Learned estimates of DFT results for possibly hypothetical materials (not simulated directly):

Formula & Space group & Functional & Adsorption energy of OH by HSE06+D4 [eV] \\
\hline
UReC$_2$(0 0 1) slab & #62 & an ML model of the study of adsorption in HSE06+D4 (starting from r2SCAN's structures) & -1.57 \\